A fitted model's guesses for known or invented materials (not calculations):

compound; symmetry; system; functional; remark; result
Cd2AlSbCl4; No. 88; -; ML-r2SCAN+rVV10; -; mean electron mass 0.4 electron masses
SbFeF6; No. 84; -; ML-r2SCAN+U+rVV10; -; energy of formation -2.5 eV per atom
VN(100)/single-layer α-In2Se3 (octahedral In down) contact; -; -; ML-r2SCAN+rVV10; -; unrelaxed work of separation 0.8 J/m²
Sr2BiAuO6; No. 12; -; ML-r²SCAN; -; hole mass 2.3 m_e
Sc3HfAl8; No. 156; -; ML-r²SCAN; -; plasma frequency 3.1 eV
Ti2SnO6; No. 29; -; ML-HSE; -; electronic permittivity 5.1
RbAgTe4; Pna21; -; ML-r²SCAN; -; electronic permittivity by r2SCAN 11
Ni2Ge on Si(111), with segregated F; -; -; ML-r²SCAN; -; interface energy -0.8 J/m²
face-centered cubic Zn; -; aluminum dissolved at low concentration; ML-r²SCAN; -; heat of solution from its element 0.0 eV
orthorhombic MgTe2O5(110)/monoclinic Nb2O5(100); -; -; ML-r2SCAN+rVV10 with HSE06 band edges; -; valence offset (film less substrate) 2.0 eV
Pt(001) deposited on Bi2O3(010); -; -; ML-r2SCAN+rVV10 with HSE06 band edges; -; electron barrier 1.7 eV
amorphous silicon scandium oxide (Sc/(Si+Sc) = 0.3); -; -; ML-r²SCAN; a learned potential made the glass; formation energy -3.1 eV/atom
BeO; P42/mnm; Rh on Be's site; ML-r2SCAN with HSE06 band edges; further charges may be stable; transition level above valence band (+1/0) 3.3 eV
MgGaAlS4; No. 82; -; ML-r²SCAN; -; predicted band gap 3.6 eV
Ru(0001)/single-layer phosphorene contact; -; -; ML-r2SCAN+rVV10 with HSE06 band edges; this method failed a lab check; electron barrier 0.5 eV
Ga(010)/single-layer MoTe2 contact; -; -; ML-r2SCAN+rVV10; -; unrelaxed work of separation 0.6 J/m²